{"formula": "Hf3OC", "sg": "R-3, no. 148", "xc": "ML-r2SCAN", "electrical resistivity at 300 K [μΩ-cm]": 50}
{"formula": "ZnPt5", "sg": "P6/mmm, no. 191", "xc": "ML-PBEsol + spin-orbit coupling", "electrical resistivity at 300 K [μΩ-cm]": 19}
{"formula": "ZrZnGe", "sg": "P4/nmm", "xc": "ML-r2SCAN", "electrical resistivity at 300 K [μΩ-cm]": 25}
{"formula": "Lu2Hf3", "sg": "Cmcm, no. 63", "xc": "ML-r2SCAN", "electrical resistivity at 300 K [μΩ-cm]": 92}
{"formula": "CaNiIn6", "sg": "Pmm2, no. 25", "xc": "ML-PBEsol", "electrical resistivity at 300 K [μΩ-cm]": 21}
{"formula": "Te4As3Se8", "sg": "Pmma, no. 51", "xc": "ML-PBEsol + spin-orbit coupling", "electrical resistivity at 300 K [μΩ-cm]": 71}
{"formula": "NiRuIn2", "sg": "P4/mmm, no. 123", "xc": "ML-r2SCAN", "electrical resistivity at 300 K [μΩ-cm]": 9}
{"formula": "Co3B2Si4", "sg": "Imm2, no. 44", "xc": "ML-r2SCAN", "electrical resistivity at 300 K [μΩ-cm]": 22}
{"formula": "Mn2S", "sg": "Pnnm", "xc": "ML-PBEsol", "electrical resistivity at 300 K [μΩ-cm]": 123}
{"formula": "Cr18C13", "sg": "P21/m, no. 11", "xc": "ML-r2SCAN", "electrical resistivity at 300 K [μΩ-cm]": 125}
{"formula": "Cr2ZnC", "sg": "P63/mmc, no. 194", "xc": "ML-r2SCAN", "electrical resistivity at 300 K [μΩ-cm]": 59}
{"formula": "YNiBi", "sg": "F-43m, no. 216", "xc": "ML-r2SCAN", "electrical resistivity at 300 K [μΩ-cm]": 40}